Estimates for ideal, clean interfaces

According to surrogate r2SCAN+rVV10, Ru(0001) on KCl(001) (rock salt structure) (remark: this method failed a lab check: a work of adhesion's change between two substrates) has a work of separation of 0.49 J/m². According to surrogate r2SCAN+rVV10, P4/mcc NbTe4(110) on P4/mmm NbIr(100) has a work of separation of 2.46 J/m². According to surrogate r2SCAN+rVV10, P63/mcm Nb5N6(10-10) on Cmcm InPO4(011) (remark: this method failed a lab check: work of separation) has a work of separation of 2.37 J/m². At the surrogate r2SCAN+rVV10 level, YB12 (110) on GaSb (110) (remark: this method failed a lab check: work of separation) shows a work of separation of 1.64 J/m².